ML-DFT-r2SCAN predicts that Ba3 In1 O13 Se2 V1 in R-3c, no. 167 has a vibrational free energy (200 K) of 52.0 meV/atom.
ML-DFT-r2SCAN predicts that O2 Si2 Sr3 in Immm, no. 71 has a vibrational free energy (200 K) of 22.4 meV/atom.
ML-r2SCAN+rVV10 gives Cu1 Si2 Te4 Tl1 in I-42m, no. 121 a vibrational free energy (200 K) of -13.9 meV/atom.
ML-DFT-r2SCAN gives Lu1 N3 Ti2 in Immm, no. 71 a vibrational free energy (200 K) of 57.6 meV/atom.
ML-DFT-r2SCAN predicts that Ge3 Ir5 in P6_3/mcm, no. 193 has a vibrational free energy (200 K) of -1.1 meV/atom.
ML-DFT-r2SCAN gives Co6 In1 Pr3 Y8 Zn6 in I4/mmm, no. 139 a vibrational free energy (200 K) of -5.7 meV/atom.
ML-DFT-r2SCAN gives Ca2 H1 P1 in Ia-3d, no. 230 a vibrational free energy (200 K) of 49.3 meV/atom.
ML-DFT-r2SCAN predicts that In7 Ni3 in Im-3m, no. 229 has a vibrational free energy (200 K) of -9.1 meV/atom.
ML-DFT-r2SCAN gives ErAgPb in F-43m a vibrational free energy (200 K) of -22.1 meV/atom.
ML-DFT-r2SCAN gives Dy1 Ge1 Hf1 Pt6 Zn1 in P4mm, no. 99 a vibrational free energy (200 K) of -10.8 meV/atom.
ML-DFT-r2SCAN predicts that Ge1 Sc3 Te2 in Immm, no. 71 has a vibrational free energy (200 K) of 4.1 meV/atom.
ML-DFT-r2SCAN predicts that O5 Sr2 Y2 in Cmce, no. 64 has a vibrational free energy (200 K) of 36.5 meV/atom.
ML-DFT-r2SCAN predicts that Li2YBiS4 in P2/m has a vibrational free energy (200 K) of 9.6 meV/atom.
ML-DFT-r2SCAN predicts that BaMn2AsP in I4mm has a vibrational free energy (200 K) of 5.1 meV/atom.
ML-DFT-r2SCAN gives Al7 Ir2 Mg6 Ti14 in P-4m2, no. 115 a vibrational free energy (200 K) of 26.2 meV/atom.
ML-DFT-r2SCAN gives K10 Na10 O20 Si2 Th3 in Cmmm, no. 65 a vibrational free energy (200 K) of 34.2 meV/atom.
ML-r2SCAN+rVV10 predicts that TlAu3Se2 in P-3m1 has a vibrational free energy (200 K) of -34.7 meV/atom.
ML-r2SCAN+rVV10 gives Ba1 K1 Se3 Y1 in Cmcm, no. 63 a vibrational free energy (200 K) of -10.9 meV/atom.
ML-DFT-r2SCAN gives Na2Mg3Al2F14 in P-1 a vibrational free energy (200 K) of 50.6 meV/atom.
ML-DFT-r2SCAN gives elpasolite Cs2NaLuF6 a vibrational free energy (200 K) of 9.3 meV/atom.
ML-DFT-r2SCAN predicts that ordered Ba0.75Sr0.25BrO4 in I4_1/amd, no. 141 has a vibrational free energy (200 K) of 42.3 meV/atom.
ML-DFT-r2SCAN predicts that Ga4 Ge1 Li1 O8 in F-43m, no. 216 has a vibrational free energy (200 K) of 57.0 meV/atom.
ML-r2SCAN+U gives Np2 O6 Sr1 in C2/m, no. 12 a vibrational free energy (200 K) of 42.6 meV/atom.
ML-r2SCAN+U predicts that Co2 S4 Tc1 in Cmmm, no. 65 has a vibrational free energy (200 K) of 32.5 meV/atom.